Machine-learning estimates, not calculations

A single Sn atom replacing Al paired with the O monovacancy at nearest-neighbour distance in alpha-Al2O3 in R-3c was studied in ML-HSE06 (remark: shallow levels aren't counted), where its ε(0/-1) referenced to the valence band edge equals 6.2 eV.

B on Ga's site next to Be on Ga's site in zinc-blende GaAs was studied in ML-predicted HSE06, where its charge-neutral pair binding energy equals -0.07 eV.

Within ML-predicted HSE06, a vacant Si site beside I at an O site in α-quartz SiO2 in P3221 is found to have a binding energy of the -2 complex of 6.37 eV.

The As_O-W_Hf complex in HfZrO4 in Pc (an ordered alloy) was studied in surrogate HSE06, where its fixed-charge binding energy (q = 0) equals 1.19 eV.

The +3 state of Fe_i in Sc2O3 (bixbyite) was studied in surrogate HSE06, where its migration enthalpy equals 1.53 eV.

A Ga atom at an interstitial site beside a Mo atom occupying a Ga site in alpha-GaN was studied in ML-predicted HSE06 (remark: shallow levels aren't counted), where its transition level above valence band (+5/+4) equals 0.13 eV.

Within ML-HSE06, one W atom in place of a host Ga atom paired with Li substituting for Zn at nearest-neighbour distance in crystalline InGaZnO4, with Ga and Zn ordered in rows is found to have an energy released by the reaction Li_Zn(-1) + W_Ga(+3) → Li_Zn–W_Ga(+2) of 1.2 eV.

Within surrogate HSE06, the F_i defect with a single As atom replacing In as its nearest neighbour in zinc-blende InP (remark: shallow levels aren't counted) is found to have a E(0/-1) − E_VBM of 1.09 eV.

Within ML-predicted HSE06, a rhenium atom occupying a zinc site beside chlorine in place of one oxygen atom in wurtzite ZnO in P63mc is found to have a reaction energy gain for Cl_O(+1) + Re_Zn(+3) → Cl_O–Re_Zn(+4) of -1.92 eV.

Substitutional N on the O sublattice paired with interstitial K in bixbyite In2O3 was studied in estimated HSE06, where its binding energy (positive if they attract) (N_O(+2) + K_i(+1) → N_O–K_i(+3)) equals -0.53 eV.

Within surrogate HSE06, Cl at a site normally held by O and Mo occupying one Sr site on neighbouring sites in tetragonal SrTiO3 in I4/mcm is found to have a binding energy (positive if they attract) (Cl_O(+1) + Mo_Sr(-1) → Cl_O–Mo_Sr(0)) of 0.37 eV.

The complex formed by the Sn self-interstitial and the vanadium interstitial in rutile SnO$_{2}$ in P4$_{2}$/mnm was studied in surrogate HSE06 (remark: shallow levels aren't counted), where its E(7+/4+) - E$_{VBM}$ equals 1.13 eV.